# A fitted model's guesses for materials that may not exist (not calculations)

| Crystal | Method | Remark | Separation work [J/m2] |
|---|---|---|---|
| C2/m As2Te3(100) on P-421m BaTe3(001) | ML-r²SCAN+rVV10 | this method failed a lab check | 0.2 |
| rhombohedral CuGaO2(01-12) on a cubic SrS(100) substrate | ML-r²SCAN+rVV10 | this method failed a lab check | 0.6 |
| orthorhombic NiGe(001) on a monoclinic Hf2Te(001) substrate | ML-r²SCAN+rVV10 | this method failed a lab check | 1.6 |
| cubic CoSi2(110) on a cubic Xe(100) substrate | ML-r²SCAN+rVV10 | this method failed a lab check | 0.2 |
| fcc Pt(111) on a cubic PbS(100) substrate | ML-r²SCAN+rVV10 | this method failed a lab check | 1.6 |
| R32 Ni3Se2(10-11) on Ia-3 La2O3(110) | ML-r²SCAN+rVV10 | this method failed a lab check | 0.9 |
| I4/mmm Ba2SnO4(001) on P63/mmc Hf(10-11) | ML-r²SCAN+rVV10 | this method failed a lab check | 1.9 |
| orthorhombic InS(010) on a cubic BAs(110) substrate | ML-r²SCAN+rVV10 | this method failed a lab check | 1.2 |
| hexagonal LaSeF(10-10) on an orthorhombic Pd2B(010) substrate | ML-r²SCAN+rVV10 | this method failed a lab check | 0.9 |
| cubic TiN(100) on a trigonal La2O2S(0001) substrate | ML-r²SCAN+rVV10 | this method failed a lab check | 1.0 |
| cubic Li2S(111) on a trigonal SiO2(10-10) substrate, coincidence cell 3 | ML-r²SCAN+rVV10 | this method failed a lab check | 1.6 |
| cubic TiN(100) on a tetragonal CuInSe2(110) substrate | ML-r²SCAN+rVV10 | this method failed a lab check | 0.8 |
| hexagonal SrCuAs(10-10) on an orthorhombic ScAlN2(100) [wurtzite (11-20)] substrate | ML-r²SCAN+rVV10 | this method failed a lab check | 1.2 |
| WC-type MoP(10-10) on a bcc W(110) substrate | ML-r²SCAN+rVV10 | this method failed a lab check | 4.8 |
| rock-salt MgO(100) on a trigonal CdAs2O6(10-10) substrate | ML-r²SCAN+rVV10 | this method failed a lab check | 0.8 |
| cubic Gd2O3(110) on a monoclinic ZnV2O6(201) substrate | ML-r²SCAN+rVV10 | this method failed a lab check | 1.3 |
| F-43m CuI(110) on P63/mmc Mg(10-11) | ML-r²SCAN+rVV10 | this method failed a lab check | 0.7 |
| Fm-3m Al(111) on R-3m SrUO4(01-12) | ML-r²SCAN+rVV10 | this method failed a lab check | 1.5 |
| rhombohedral Bi3Se4(0001) on a fcc Cu(110) substrate, coincidence cell 2 | ML-r²SCAN+rVV10 | this method failed a lab check | 1.5 |
| rock-salt PaN(100) on a trigonal GaPO4(10-10) substrate, coincidence cell 3 | ML-r²SCAN+rVV10 | this method failed a lab check | 1.7 |
| rhombohedral Sb(0001) on a pyrite-type PtAs2(100) substrate | ML-r²SCAN+rVV10 | this method failed a lab check | 0.8 |
| orthorhombic BiTi8O7(010) on an orthorhombic Ag2SO4(001) substrate | ML-r²SCAN+rVV10 | this method failed a lab check | 1.6 |
| P2/c ZnWO4(111) on R-3c ScBO3(10-14) | ML-r²SCAN+rVV10 | this method failed a lab check | 1.1 |
| δ-NbN(100) on a rhombohedral Y2C(0001) substrate | ML-r²SCAN+rVV10 | this method failed a lab check | 2.3 |
| tetragonal ZnF2(100) on a chalcopyrite CuBS2(103) substrate | ML-r²SCAN+rVV10 | this method failed a lab check | 0.6 |
| C49 ZrSi2(021) on an orthorhombic Ca2Ga2O5(010) substrate | ML-r²SCAN+rVV10 | this method failed a lab check | 1.7 |
| Fm-3m Co2FeSi(110) on I4/mmm Gd2BiO2(103) | ML-r²SCAN+rVV10 | this method failed a lab check | 1.7 |
| cubic Li2S(110) on a trigonal SiO2(01-11) substrate | ML-r²SCAN+rVV10 | this method failed a lab check | 1.4 |
| Fm-3m K2Se(111) on P-62m CaAgP(10-10) | ML-r²SCAN+rVV10 | this method failed a lab check | 0.7 |
| C2/m As2Te3(001) on P63/mmc Mg(0001) | ML-r²SCAN+rVV10 | this method failed a lab check | 1.0 |
| hexagonal MoTe2(0001) on a tetragonal TeO2(100) substrate | ML-r²SCAN+rVV10 | this method failed a lab check | 0.2 |
| P63/mmc TaS2(0001) on P63/mmc MoS2(0001) | ML-r²SCAN+rVV10 | this method failed a lab check | 0.3 |